Predictions of a model fitted to DFT for materials that may not exist (not first-principles results)

Mn₃Co₆Ge₄W₃ (R3̄m) by ML-PBEsol -> room-temperature resistivity 79 μΩ-cm